Estimates, from a fitted model

For each compound: ML-estimated bulk modulus [GPa]; ML-estimated temperature of fusion [K]
orthorhombic LaV$_2$O$_5$ (lanthanum vanadium oxide) (No. 55), 140 1894
NbSe (niobium selenide), 140 1978
H$_2$OZr$_8$, 120 1793
CeC (cerium carbide), 90 2133
Rb$_2$NiC$_2$ (rubidium nickel carbide), 31 1062
Mg$_{0.48}$SiFe$_{1.52}$O$_4$, 140 1599
Mg$_{0.62}$Fe$_{1.38}$SiO$_4$, 140 1621
Li3GdMo3O12, 62 1225
tetragonal LaPt$_3$B (lanthanum platinum boride) (No. 99), 160 1864
Ca$_{1.5}$Sr$_{2.5}$Mg$_3$Ge$_4$ (calcium strontium magnesium germanide), 46 1416
Hf3GeC2, 200 2913
In$_{0.99}$Al$_{0.01}$N (indium aluminum nitride), 130 1654
Hf$_{0.94}$Yb$_{0.06}$P$_{1.33}$ (hafnium ytterbium phosphide), 130 2172
KC3, 27 1054
Ce$_{0.008}$Y$_{0.992}$As$_{0.994}$P$_{0.006}$O$_4$, 140 1917
Zn1.92Ti0.94Se0.1O4, 150 1575
intermetallic Zn$_2$Mo$_3$Nb, 200 1794
Cr$_2$C (chromium carbide), 240 1942
KHBr2, 13 491
Ba2Fe7O14, 110 1727
ZnBH$_{10}$C$_2$, 12 377
CuGa2O7Y2, 150 1937
BaGd$_2$Se$_4$ (barium gadolinium selenide), 54 1799
intermetallic Be$_{22}$Au, 130 1672